{"compound": "cubic Pt(100) deposited on trigonal SnSe₂(0001)", "method": "ML-r2SCAN+rVV10", "remark": "this method failed a lab check", "work of separation W_sep [J m⁻²]": 2.08}
{"compound": "orthorhombic In₄Te₃(010) deposited on orthorhombic Sr₃SiO(100)", "method": "ML-r2SCAN+rVV10", "remark": "this method failed a lab check", "work of separation W_sep [J m⁻²]": 1.22}